Estimates for ideal, clean interfaces

Formula & Method & Remark & Work of separation [J/m²] \\
\hline
CoGa$_{3}$ (001) on top of ScNiSb (100) & ML-predicted r2SCAN+rVV10 & this method failed a lab check: work of separation & 2.56 \\
LaInO$_{3}$ (110) on top of SnNb$_{2}$O$_{6}$ (100) & ML-predicted r2SCAN+rVV10 & - & 1.09 \\
CaCl$_{2}$ (100) on top of Zn$_{2}$SnO$_{4}$ (001) [spinel (100)] & ML-predicted r2SCAN+rVV10 & - & 0.63 \\
Rh (111) on top of Gd$_{3}$GaO$_{6}$ (110) & ML-predicted r2SCAN+rVV10 & this method failed a lab check: work of separation & 1.5 \\